These calculated values have been blurred a little, so none is exact

Calculations on diffusion of interstitial vanadium in zinc blende GaAs (q=+2, unpaired electrons: 3) with approximate DFT-HSE06 yield a migration barrier (in all three dimensions) of 1.49 eV.
With approximate r2SCAN, we obtain for interstitial As atoms carrying total charge +5 in polar orthorhombic HfO2 a migration barrier (along [0 0 1]) of 2.06 eV.
Calculations on migration of interstitial sodium in HfSiO4 (I41/amd) (zircon-type, charge +1) with approximate r2SCAN yield a long-range migration barrier (along [0 0 1]) of 0.48 eV.
With approximate r2SCAN, we obtain for Al on the Si site paired with a Si vacancy with charge -1 in SiC (F-43m) (3C) (remark: The program warned of excitonic_instability at the lowest form or on the highest hop, so an electronic state may not be the lowest; At the highest saddle the closed shell isn't the lowest electronic state; If the spin changes on the way, to 2 unpaired electrons, the barrier in r2SCAN could be as low as 4.79 eV; If the spin changes on the way, to 2 unpaired electrons, the barrier in HSE06 could be as low as 5.42 eV) a migration enthalpy (in all three dimensions) of 5.83 eV.
With approximate r2SCAN, we obtain for Zn-site Sc with an adjacent Zn vacancy with charge -1 in zinc-blende ZnTe a migration enthalpy (in all three dimensions) of 0.86 eV.
With approximate r2SCAN, we obtain for the +1 state of the Na interstitial in Y3Al5O12 (Ia-3d) (garnet) an energy barrier for diffusion (excluding formation) (along [1 -1 1]) of 0.34 eV.
Calculations on the -4 state of Ca(In) diffusing via V(In) in bixbyite In2O3 with approximate HSE06 (remark: The guest and the vacancy have formal charges of one sign, so they may repel, and be kept together only by the definition) yield an activation energy for migration (in all three dimensions) of 1.88 eV.
With approximate r2SCAN, we obtain for substitutional Sn on the Ti sublattice diffusing with a Ti vacancy in Ti (hcp) a hopping barrier for long-range diffusion (within the (0 0 1) plane) of 0.82 eV.
Calculations on migration of interstitial silicon in Al2O3 (R-3c) (corundum, charge +4) with approximate r2SCAN (remark: r2SCAN's barrier changed by +0.51 eV from the smaller supercell to the larger, so it may not be converged in the cell's size) yield a kinetic barrier to long-range diffusion (in all three dimensions) of 3.34 eV.
With approximate r2SCAN, we obtain for the interstitial As atom with charge +1 in bulk 2H-MoS2 (unpaired electrons: 2) (remark: r2SCAN's barrier changed by -0.21 eV from the smaller supercell to the larger, so it may not be converged in the cell's size; If the spin changes on the way, to 0 unpaired electrons, the barrier in r2SCAN could be as low as 0.26 eV; If the spin changes on the way, to 0 unpaired electrons, the barrier in HSE06 could be as low as 0.18 eV) a migration barrier (within the (0 0 1) plane) of 0.77 eV.
Calculations on Al_C with a neighbouring V_C in charge state -2 in C (Fd-3m) (diamond-cubic, unpaired electrons: 1) with approximate r2SCAN (remark: The r2SCAN search in the smaller supercell gave a path whose top lies 0.2 eV above this path's highest saddle in that same cell) yield a migration enthalpy (in all three dimensions) of 7.07 eV.
With approximate r2SCAN, we obtain for Ru_int in charge state +3 in SnO2 (rutile, unpaired electrons: 1) (remark: r2SCAN's barrier changed by -0.32 eV from the smaller supercell to the larger, so it may not be converged in the cell's size; If the spin changes on the way, to 3 unpaired electrons, the barrier in r2SCAN could be as low as 1.95 eV; If the spin changes on the way, to 3 unpaired electrons, the barrier in HSE06 could be as low as 2.03 eV) a migration barrier (along [1 -1 0]) of 2.17 eV.
Calculations on interstitial Na diffusion in ZnS (F-43m) (zinc-blende, charge +1) with approximate r2SCAN yield a migration barrier (in all three dimensions) of 0.68 eV.
With approximate r2SCAN, we obtain for Br_i in charge state +1 in zinc-blende AlAs a hopping barrier for long-range diffusion (in all three dimensions) of 1.53 eV.
With approximate HSE06, we obtain for P atom at an interstitial site carrying total charge -1 in AlN (P63mc) (wurtzite) a long-range migration barrier (in all three dimensions) of 2.07 eV.
Calculations on mobile interstitial F in the -1 charge state in GaN (P63mc) (wurtzite) with approximate r2SCAN yield a long-range migration barrier (along [0 0 1]) of 2.21 eV.